Approximate values from a learned model for known or invented materials:

| crystal | symmetry | system | theory | result |
|---|---|---|---|---|
| LiNbN$_{2}$ | R$\bar{3}$m, #166 | - | ML-r²SCAN | high-frequency relative permittivity 9.8 |
| F$\bar{4}$3m yttrium platinum antimonide (110)/R$\bar{3}$c chromia(01$\bar{1}$2) heterojunction | - | - | ML-r²SCAN+rVV10 with HSE06 band edges | VBO (YPtSb relative to Cr$_{2}$O$_{3}$) 3.08 eV |
| ordered NbW$_{0.5}$Mo$_{0.5}$ | F$\bar{4}$3m, #216 | (110) slab | ML-r²SCAN | surface energy per unit area 2.77 J m⁻² |
| ZnMg$_{2}$S$_{3}$ | Fdd2, #43 | - | ML-DD-r²SCANH with spin-orbit coupling | predicted band-gap energy 5.05 eV |